Surrogate-model predictions for real and hypothetical materials (not simulated directly)

[ML-r2SCAN with HSE06 band edges] NaSbF6 in R-3, O on F's site (remark: further charges may be stable): (+/0) donor level above the valence band = 1.9 eV